Estimated by a model fitted to DFT

Pm-3n Mo3Si(100) on P4/mmm PdHg(101) | ML-r2SCAN+rVV10 | work of separation W_sep: 2.81 J m⁻²
Li (110)/MoO2 (010) interface | ML-r2SCAN+rVV10 (remark: this method has passed no lab check, and failed one on pairs that react) | work of separation W_sep: 2.58 J m⁻²
Fddd TiSi2(001) on Pnma Sr2Ge(010) | ML-r2SCAN+rVV10 (remark: this method failed a lab check: work of separation) | work of separation W_sep: 1.74 J m⁻²
hexagonal Hf (0001) on top of orthorhombic Cr3C2 (101) | ML-r2SCAN+rVV10 | work of separation W_sep: 5 J m⁻²